Estimated by a model fitted to DFT

[surrogate r2SCAN+rVV10] Pd2Ge (10-10) grown on LaRh2 (100): work per unit area to separate the interface into two free surfaces = 3.17 J/m2
[surrogate r2SCAN+rVV10] P63/mmc Tm(10-11) on Cmcm YGe(001): work per unit area to separate the interface into two free surfaces = 2.13 J/m2
[surrogate r2SCAN+rVV10] Pnnm OsP2(010) on Fd-3m ZnGa2O4(111): work per unit area to separate the interface into two free surfaces = 1.89 J/m2
[surrogate r2SCAN+rVV10] cubic CdSe (100) grown on Rh2S3 (100): work per unit area to separate the interface into two free surfaces = 1.01 J/m2